Estimated by a model fitted to DFT

Pt3Sn(111) on Sr-ended SrSnO3(010) (orthorhombic perovskite structure) by ML-predicted r²SCAN+rVV10 (remark: this method failed a lab check: a work of adhesion's change between two substrates) → W_sep 1.23 J/m2
P-3m1 SiTe2(0001) on P42/nmc Nb4O5(201) by ML-predicted r²SCAN+rVV10 → W_sep 1.5 J/m2
film of orthorhombic Ba2ZnBi2(010) on cubic K3OI(110) by ML-predicted r²SCAN+rVV10 → W_sep 0.35 J/m2
film of cubic Ta(100) on cubic MgAu(111) by ML-predicted r²SCAN+rVV10 → W_sep 3.19 J/m2